Estimates from a network trained on simulations

formula & symmetry & functional & reflectance (633 nm) [%] \\
\hline
Bi$_3$Mn$_7$O$_2$ & Cmmm, no. 65 & ML-r²SCAN+rVV10 & 49 \\
Fe$_5$Mg$_2$Ge$_3$S$_6$ & Pmmn, no. 59 & ML-r²SCAN & 41 \\
ordered Ta$_{4.5}$Nb$_{8.5}$TiV$_{12}$ & P3m1, no. 156 & ML-r²SCAN & 59 \\
Sn$_3$Ni$_2$Ca$_2$ & P4/nmm, no. 129 & ML-r²SCAN & 53 \\
Al$_3$Cu$_2$Sr & P6/mmm, no. 191 & ML-r²SCAN & 64 \\
InZnCuLa & F$\bar{4}$3m, no. 216 & ML-r²SCAN & 69 \\
Sc4Pd15Bi & P4/mmm & ML-r²SCAN & 52 \\
La4Co3Al16 & P4/mmm & ML-r²SCAN & 56 \\
Rh$_2$SiSb & Pmc2$_1$, no. 26 & ML-r²SCAN & 50 \\
SnAuPdY & F$\bar{4}$3m, no. 216 & ML-r²SCAN & 73 \\
V$_3$MgSr$_4$P$_{12}$ & Im$\bar{3}$m, no. 229 & ML-r²SCAN & 42 \\
Al$_2$Zr$_9$Zn & P4/mmm, no. 123 & ML-r²SCAN & 59 \\
RuNi$_2$Sc$_3$ & P4/mmm, no. 123 & ML-r²SCAN & 47 \\
Sc$_8$Cu$_4$La & I4/mmm, no. 139 & ML-r²SCAN & 56 \\
W$_3$Mo$_3$Cu$_2$Fe$_3$Hf$_3$ & P2, no. 3 & ML-r²SCAN & 59 \\
PtNi$_5$S$_8$ & F$\bar{4}$3m, no. 216 & ML-r²SCAN & 55 \\
Mn$_6$Zr$_5$Hf & Cmmm, no. 65 & ML-r²SCAN & 46 \\
PtCr$_6$P$_2$S$_3$ & C2/m, no. 12 & ML-r²SCAN & 44 \\
GeVSc$_4$ & F$\bar{4}$3m, no. 216 & ML-r²SCAN & 53 \\
Ir$_2$Ni$_2$CoFe & Fm$\bar{3}$m, no. 225 & ML-r²SCAN & 67 \\
ordered Zr$_{1.5}$Ti$_{0.5}$Pd & P4/mmm, no. 123 & ML-r²SCAN & 65 \\
Mg2Ni2As & P4/mbm & ML-r²SCAN & 60 \\
Ag$_4$V$_{15}$Na$_3$F$_{11}$ & R3m, no. 160 & ML-r²SCAN & 42 \\
AlBiTe$_2$ & Cmcm, no. 63 & ML-r²SCAN+rVV10 & 40 \\